Surrogate-model predictions (not first-principles results).

- orthorhombic Ir-Al compound IrAl [Pmm2], (102) slab: ML-r2SCAN E$_{surf}$ 2.12 J m-2
- Sb2AsSe2 [C2/m], (010) surface: ML-r2SCAN+rVV10 E$_{surf}$ 0.52 J m-2